ML-r2SCAN with HSE06 band edges gives Fe_Zn in CuZn2GaSe4 [I-42m] (remark: further charges may be stable) a (+/0) defect level above the top of the valence band of 0.39 eV.
ML-r2SCAN predicts that V2HfTeO6 [R3] has an ε∞ (r2SCAN) of 7.15.
ML-r2SCAN+rVV10 gives the InTe bilayer (remark: this method failed a lab check) a reversible work of separation per unit interface area of 0.229 J/m^2.
ML-r2SCAN predicts that the Ag3Mo/a-Al2O3 interface, with 7 interfacial O atoms per nm² (remark: a learned potential made the glass) has a work of separation with slabs frozen at the interface geometry of 2.33 J/m^2.